According to ML-r2SCAN, Ca3La2Al3GaAg (P-4m2) has a ⟨ε_2^inter⟩ (800–2500 nm) of 31.5.
According to ML-r2SCAN, rhombohedral Ba1 Mg2 Pt1 (R-3m) has a ⟨ε_2^inter⟩ (800–2500 nm) of 28.3.
At the ML-r2SCAN level, rhombohedral Cu2 Ni7 Y3 (R-3m) shows a ⟨ε_2^inter⟩ (800–2500 nm) of 53.1.
At the ML-r2SCAN level, orthorhombic Ca2 Mg2 Pt1 (Immm) shows a ⟨ε_2^inter⟩ (800–2500 nm) of 29.8.
At the ML-r2SCAN level, Li2Sc3MgB3 (P3m1) shows a ⟨ε_2^inter⟩ (800–2500 nm) of 31.0.
At the ML-r2SCAN level, orthorhombic Ce1 P1 Si3 (Pnma) shows a ⟨ε_2^inter⟩ (800–2500 nm) of 27.7.
At the ML-r2SCAN level, cubic P4 S3 Sc8 Si1 (F-43m) shows a ⟨ε_2^inter⟩ (800–2500 nm) of 6.7.
According to ML-r2SCAN, orthorhombic Pt1 Rh5 Ru6 (Immm) has a ⟨ε_2^inter⟩ (800–2500 nm) of 95.1.
At the ML-r2SCAN level, tetragonal V3 Y4 (I4/mmm) shows a ⟨ε_2^inter⟩ (800–2500 nm) of 29.6.
According to ML-r2SCAN, tetragonal La2 Pt1 (P4_2/mnm) has a ⟨ε_2^inter⟩ (800–2500 nm) of 40.2.
According to ML-r2SCAN, monoclinic C5 Ti5 V1 (C2/m) has a ⟨ε_2^inter⟩ (800–2500 nm) of 29.4.
According to ML-r2SCAN, triclinic Hf1 Ta2 W4 (P1) has a ⟨ε_2^inter⟩ (800–2500 nm) of 43.9.
At the ML-r2SCAN level, ScPtAu2 (I-4m2) shows a ⟨ε_2^inter⟩ (800–2500 nm) of 9.3.
At the ML-r2SCAN level, tetragonal Ag4 Cu3 Zn1 (I4/mmm) shows a ⟨ε_2^inter⟩ (800–2500 nm) of 10.0.
At the ML-r2SCAN level, Ca2ZrHfP4 (P-42m) shows a ⟨ε_2^inter⟩ (800–2500 nm) of 8.3.
At the ML-r2SCAN level, orthorhombic Au1 Cu1 Ga1 (Fmmm) shows a ⟨ε_2^inter⟩ (800–2500 nm) of 42.1.
At the ML-r2SCAN level, cubic Ca5 Co8 Ga8 Ni15 (F-43m) shows a ⟨ε_2^inter⟩ (800–2500 nm) of 43.2.
At the ML-r2SCAN level, tetragonal B1 S4 Sc5 (I4/m) shows a ⟨ε_2^inter⟩ (800–2500 nm) of 5.2.
At the ML-r2SCAN level, hexagonal Al6 B2 Ga3 In2 (P-62m) shows a ⟨ε_2^inter⟩ (800–2500 nm) of 85.5.
According to ML-r2SCAN, trigonal N1 S1 Sc1 Zr1 (P-3m1) has a ⟨ε_2^inter⟩ (800–2500 nm) of 31.1.
According to ML-r2SCAN, tetragonal Co3 Ta1 Zn2 (P4/mmm) has a ⟨ε_2^inter⟩ (800–2500 nm) of 33.9.
At the ML-r2SCAN level, tetragonal Ga1 Rh1 Y1 Zr1 (P4mm) shows a ⟨ε_2^inter⟩ (800–2500 nm) of 36.3.
According to ML-r2SCAN, hexagonal Al2 B8 Mg1 Mo1 (P6/mmm) has a ⟨ε_2^inter⟩ (800–2500 nm) of 16.7.
At the ML-r2SCAN level, Rh3Bi2Te (Cmcm) shows a ⟨ε_2^inter⟩ (800–2500 nm) of 45.2.